1. ScPd2AsP (#129): ML-r2SCAN root-mean-square Fermi velocity 5.32 ×10⁵ m/s
2. Y2La3C (Pmm2): ML-r2SCAN root-mean-square Fermi velocity 2.40 ×10⁵ m/s
3. Ti4Al3Fe3Si4Pd8 (#139): ML-r2SCAN root-mean-square Fermi velocity 2.87 ×10⁵ m/s
4. ZnZr6N3 (#11): ML-r2SCAN root-mean-square Fermi velocity 2.35 ×10⁵ m/s
5. Ta11Cu4SbW6 (#193): ML-r2SCAN root-mean-square Fermi velocity 2.22 ×10⁵ m/s
6. Hf3PdNi2Ag2Al (Amm2): ML-r2SCAN root-mean-square Fermi velocity 3.57 ×10⁵ m/s
7. Y5Zn2Al (I4/mcm): ML-r2SCAN root-mean-square Fermi velocity 2.15 ×10⁵ m/s
8. Ba2Ag3CrGa4 (#115): ML-r2SCAN root-mean-square Fermi velocity 5.06 ×10⁵ m/s
9. CaRhZn6 (P4/mmm): ML-r2SCAN root-mean-square Fermi velocity 6.89 ×10⁵ m/s
10. CrW3N4 (#221): ML-r2SCAN root-mean-square Fermi velocity 7.01 ×10⁵ m/s
11. Ca3Nd9Cu8As16 (P21/m): ML-r2SCAN root-mean-square Fermi velocity 5.59 ×10⁵ m/s
12. NCoPt2 (P4/mmm): ML-r2SCAN root-mean-square Fermi velocity 3.84 ×10⁵ m/s